Estimated by a model fitted to DFT

surrogate r2SCAN+rVV10 run on MgV2O6(001) with a ThRh3(110) overlayer (remark: this method failed a lab check: work of separation) finished: work of separation (WoS) = 1.83 J/m²
surrogate r2SCAN+rVV10 run on BiInO3(100) with a ScPd3(100) overlayer (remark: this method failed a lab check: work of separation) finished: work of separation (WoS) = 2.4 J/m²
surrogate r2SCAN+rVV10 run on AgMg(110) on SrHfO3(001) (remark: this method failed a lab check: a work of adhesion's change between two substrates) finished: interfacial cleavage energy = 1.29 J/m²
surrogate r2SCAN+rVV10 run on Sr(10-10) with a Be(0001) overlayer finished: work of separation (WoS) = 1.88 J/m²
surrogate r2SCAN+rVV10 run on Ba(110) on β-gallia-type Ga2O3(100) (remark: this method failed a lab check: a work of adhesion's change between two substrates) finished: interfacial cleavage energy = 1.21 J/m²
surrogate r2SCAN+rVV10 run on Fe3Al2Si4(010) with a Ti3AlN(110) overlayer finished: work of separation (WoS) = 4.25 J/m²
surrogate r2SCAN+rVV10 run on BeO(10-10) with a CaBr2(110) overlayer finished: work of separation (WoS) = 0.27 J/m²
surrogate r2SCAN+rVV10 run on P6/mmm AlB2(0001) on I4/mcm V5Si3(101) finished: work of separation (WoS) = 3.92 J/m²
surrogate r2SCAN+rVV10 run on I-42d CdSiAs2(110) on P4/nmm LaOBr(001) finished: work of separation (WoS) = 0.25 J/m²
surrogate r2SCAN+rVV10 run on fcc Co(111) with a VNi3(001) overlayer finished: work of separation (WoS) = 5.43 J/m²
surrogate r2SCAN+rVV10 run on Ir(110) with a Zr(0001) overlayer finished: work of separation (WoS) = 6.52 J/m²
surrogate r2SCAN+rVV10 run on P42/mnm MoO2(100) on P6222 NbGe2(10-10) finished: work of separation (WoS) = 1.67 J/m²
surrogate r2SCAN+rVV10 run on Pd(001) on TiB(101) (remark: this method has passed no lab check, and failed one on pairs that react) finished: interfacial cleavage energy = 4.51 J/m²
surrogate r2SCAN+rVV10 run on P21/m HfTe3(001) on I4/mmm Rb2HgO2(101) (remark: this method failed a lab check: work of separation) finished: work of separation (WoS) = 0.26 J/m²
surrogate r2SCAN+rVV10 run on MgPd(110) with a HfC(100) overlayer finished: work of separation (WoS) = 1.84 J/m²
surrogate r2SCAN+rVV10 run on Pb(001) on TiAl-ended Ti3AlN(001) (remark: this method has passed no lab check, and failed one on pairs that react) finished: interfacial cleavage energy = 1.51 J/m²
surrogate r2SCAN+rVV10 run on Zr5Al3C(10-10) with a HfIr3(100) overlayer finished: work of separation (WoS) = 5.91 J/m²
surrogate r2SCAN+rVV10 run on CaZrO3(010) with a Na2O(110) overlayer finished: work of separation (WoS) = 1.71 J/m²
surrogate r2SCAN+rVV10 run on TiSi2(010) [Cmcm] with a HoTl(110) overlayer finished: work of separation (WoS) = 2.65 J/m²
surrogate r2SCAN+rVV10 run on Mg2Si(111) with a ScAs(100) overlayer (remark: this method failed a lab check: work of separation) finished: work of separation (WoS) = 1.01 J/m²
surrogate r2SCAN+rVV10 run on P63/mcm Hf5Ge3(10-10) on Pm-3m MgAu(110) finished: work of separation (WoS) = 2.95 J/m²
surrogate r2SCAN+rVV10 run on C2/m TaAs2(20-1) on I-42m V3S(110) finished: work of separation (WoS) = 2.69 J/m²
surrogate r2SCAN+rVV10 run on Ga2Te5(101) with a CuInS2(110) overlayer finished: work of separation (WoS) = 0.88 J/m²
surrogate r2SCAN+rVV10 run on Nb4N5(001) with a Nb3Si2(100) overlayer finished: work of separation (WoS) = 3.22 J/m²
surrogate r2SCAN+rVV10 run on GaSb(111)A with a hexagonal C(0001) overlayer (remark: this method failed a lab check: work of separation) finished: work of separation (WoS) = 0.27 J/m²
surrogate r2SCAN+rVV10 run on Sn(110) with a NdGa2(10-11) overlayer finished: work of separation (WoS) = 1.62 J/m²
surrogate r2SCAN+rVV10 run on Im-3m Nb(110) on Fm-3m ScS(100) finished: work of separation (WoS) = 2.16 J/m²
surrogate r2SCAN+rVV10 run on RuAl2(111) with a trigonal SiO2(01-11) overlayer finished: work of separation (WoS) = 2.36 J/m²
surrogate r2SCAN+rVV10 run on Pm-3m LaPb3(111) on P21/m V2O5(001) (remark: this method failed a lab check: work of separation) finished: work of separation (WoS) = 1.63 J/m²
surrogate r2SCAN+rVV10 run on ScTaO4(010) with a Ba2HfS4(001) overlayer finished: work of separation (WoS) = 1.22 J/m²
surrogate r2SCAN+rVV10 run on P4/mmm TlAlF4(001) on P63mc CdSe(11-20) finished: work of separation (WoS) = 0.31 J/m²
surrogate r2SCAN+rVV10 run on Pb(001) on MoN-ended MoN(11−20) (remark: this method has passed no lab check, and failed one on pairs that react) finished: interfacial cleavage energy = 1.42 J/m²